Q: What does ML-DFT-r2SCAN give for LaMnRhSi2 [I-4m2]?
A: The d(log moment)/d(log volume) is 0.8.

Q: What does ML-DFT-r2SCAN give for TaZn10Mo [C2/m]?
A: The d(log moment)/d(log volume) is 4.6.

Task: estimate the ML-DFT-r2SCAN result for Mg3Ni2In4 [C2/m].
Answer: d(log moment)/d(log volume) 3.8

Q: What does ML-DFT-r2SCAN give for La2GdZn3 [P4/mmm]?
A: The d(log moment)/d(log volume) is 0.1.

Q: What does ML-DFT-r2SCAN give for Ni2TiOsO6 [Fmm2]?
A: The d(log moment)/d(log volume) is 0.3.

Q: What does ML-DFT-r2SCAN give for CrRuRh6 [P4/mmm]?
A: The d(log moment)/d(log volume) is 1.7.

Task: estimate the ML-DFT-r2SCAN result for La6AuV2 [P-62m].
Answer: d(log moment)/d(log volume) 1.4

Q: What does ML-DFT-r2SCAN give for Co2AlGe [P4/mmm]?
A: The d(log moment)/d(log volume) is 1.2.

Q: What does ML-r2SCAN+rVV10 give for Cs2Bi2MnS5 [Pnma]?
A: The d(log moment)/d(log volume) is 0.1.

Task: estimate the ML-DFT-r2SCAN result for Zn4Ni3Pd13Rh2 [P1].
Answer: d(log moment)/d(log volume) 0.8

Task: estimate the ML-r2SCAN+rVV10 result for MnIn2Hf2Se6 [P6_3/mmc].
Answer: d(log moment)/d(log volume) 0.1

Task: estimate the ML-DFT-r2SCAN result for NiRh4Ge2 [R-3m].
Answer: d(log moment)/d(log volume) 1.3

Q: What does ML-DFT-r2SCAN give for ScCo4Ru [F-43m]?
A: The d(log moment)/d(log volume) is 0.6.

Q: What does ML-DFT-r2SCAN give for Ni6Ge2P [P-62m]?
A: The d(log moment)/d(log volume) is 3.3.

Task: estimate the ML-r2SCAN+U result for GdVO3 [Pc].
Answer: d(log moment)/d(log volume) 0.1

Q: What does ML-r2SCAN+U give for MnNiCoF6 [P-31c]?
A: The d(log moment)/d(log volume) is 0.1.

Q: What does ML-r2SCAN+U give for BaAlCo2AgF10 [P2]?
A: The d(log moment)/d(log volume) is 0.0.

Q: What does ML-r2SCAN+U+rVV10 give for CoCa2F6 [P-3]?
A: The d(log moment)/d(log volume) is 0.0.

Task: estimate the ML-DFT-r2SCAN result for BiCs2VO6 [P-1].
Answer: d(log moment)/d(log volume) 0.1

Task: estimate the ML-DFT-r2SCAN result for TiFe2SiB [Cmcm].
Answer: d(log moment)/d(log volume) 2.1

Task: estimate the ML-DFT-r2SCAN result for Sc3Co2Cr7 [R-3m].
Answer: d(log moment)/d(log volume) 2.5

Task: estimate the ML-r2SCAN+U result for MgCo2(AsO4)2F2 [P-1].
Answer: d(log moment)/d(log volume) 0.1

Q: What does ML-r2SCAN+U give for C4H6MnO6 [P2_12_12_1]?
A: The d(log moment)/d(log volume) is 0.0.

Task: estimate the ML-r2SCAN+U result for Li2NiTeO5 [Fddd].
Answer: d(log moment)/d(log volume) 0.0

Q: What does ML-DFT-r2SCAN give for YbMn6Sn6 [P6/mmm]?
A: The d(log moment)/d(log volume) is 0.8.

Task: estimate the ML-DFT-r2SCAN result for Hf7Fe6B8 [P6/m].
Answer: d(log moment)/d(log volume) 2.4

Q: What does ML-DFT-r2SCAN give for Mn2WGd [Fm-3m]?
A: The d(log moment)/d(log volume) is 0.5.

Task: estimate the ML-DFT-r2SCAN result for PdInIrS6 [P-31c].
Answer: d(log moment)/d(log volume) 1.2

Q: What does ML-DFT-r2SCAN give for TiCrRuAu [F-43m]?
A: The d(log moment)/d(log volume) is 0.8.

Q: What does ML-DFT-r2SCAN give for Ac2Ni4AgRh5 [P-62m]?
A: The d(log moment)/d(log volume) is 2.7.

Task: estimate the ML-DFT-r2SCAN result for AgRhPtCo [I-4m2].
Answer: d(log moment)/d(log volume) 0.4